Surrogate-model predictions for known or invented materials (not calculations):

Calculations on Tc in Al at 850 K with ML-r2SCAN yield a free energy of segregation to grain boundaries of -0.3 eV.
With an ML model of a learned potential, we obtain for non-crystalline La-Si-O-N (cation ratio La:Si = 71:29, N/(N+O) = 0.2) a density of 5.5 g/cm³.